ML-r2SCAN+rVV10 gives amorphous Si73Zn15Se12 oxide (remark: a learned potential made the glass) an E-modulus of 57 GPa.
ML-DFT (r2SCAN) predicts that Pd5NiAu3 (space group Pmma) has a Drude plasma frequency of 4.49 eV.
ML-r2SCAN+rVV10 with HSE06 band edges predicts that CaPtF6(01-12) [R-3] grown on CaF2(110) [Fm-3m] has a ΔEv (film relative to the substrate) of 1.16 eV.
ML-hybrid DFT (HSE06) predicts that Li4EuN2 (space group R-3m) has an estimated energy band gap of 0.37 eV.
ML-r2SCAN+U gives Ba3Bi3O6(AsO4) (space group P2_13) an estimated energy band gap of 3.06 eV.
ML-DFT (r2SCAN) gives Mg6NiCu5 (space group Immm) a Drude plasma frequency of 7.27 eV.
ML-r2SCAN with HSE06 band edges gives Nb3Ga2/SiGe(001) (remark: this method failed a lab check) an n-type Schottky barrier height of 0.53 eV.
ML-r2SCAN+rVV10 predicts that Si3S5 (space group P-1) (remark: without LO-TO splitting) has a highest optical phonon frequency at Γ of 641 1/cm.
ML-r2SCAN+rVV10 with HSE06 band edges gives a F-on-Se substitution in AgCuZnSnSe4 (space group I-4) (growth conditions giving the lowest defect formation energy) (remark: further charges may be stable) a midgap formation energy of 1.34 eV.
an ML model of the study of adsorption in HSE06 (starting from r2SCAN+rVV10's structures) predicts that LaTl2Ga(021) (space group Pmma) has a ΔE_ads(CO) at the HSE06 level of -0.68 eV.
an ML model of the study of adsorption in HSE06 (starting from r2SCAN's structures) gives the (131) surface of Ir2Si (space group Cmc21) an E_ads(Cl) from HSE06 of -1.17 eV.
ML-DFT (r2SCAN) predicts that BaScMnN4 (space group P2_1/m) has a total (electronic + ionic) dielectric constant of 18.7.